Machine-learning estimates, not calculations

crystal  symmetry  system  method  remark  result
ZB GaAs  -  zirconium–sulfur defect pair (Zr(Ga)–S(As))  estimated HSE  -  binding energy (positive if they attract) (Fermi level at the valence band's top) -0.3 eV
w-AlN  -  phosphorus–lithium defect pair (P(Al)–Li(Al))  surrogate HSE  -  binding energy (positive if they attract) (between neutral defects) 7.35 eV
rhombohedral perovskite LaAlO3  -  yttrium–gallium defect pair (Y(Al)–Ga(O))  ML-estimated HSE  -  binding energy (positive if they attract) (Ga_O(+1) + Y_Al(0) → Ga_O–Y_Al(+1)) 0.54 eV
cubic AlAs  -  nitrogen–iron defect pair (N(i)–Fe(Al))  ML-estimated HSE  -  binding energy (positive if they attract) (Fe_Al(0) + N_i(+1) → Fe_Al–N_i(+1)) 0.44 eV
C-type Y2O3  -  lanthanum–germanium defect pair (La(Y)–Ge(Y))  ML-predicted HSE  -  binding energy (positive if they attract) (between neutral defects) 0.2 eV
α-Al2O3  -  lithium–aluminum defect pair (Li(Al)–Al(O))  ML-estimated HSE  -  binding energy (positive if they attract) (Al_O(+5) + Li_Al(0) → Al_O–Li_Al(+5)) 5.23 eV
monoclinic HfO2  P2_1/c, No. 14  iron–carbon defect pair (Fe(Hf)–C(O))  surrogate HSE  shallow levels aren't counted  transition level above valence band (-1/-3) 3.75 eV
HfZrO4  Pc  Sc on Hf's site next to Te on O's site, an ordered alloy  ML-HSE  -  binding energy (positive if they attract) (between neutral defects) 1.7 eV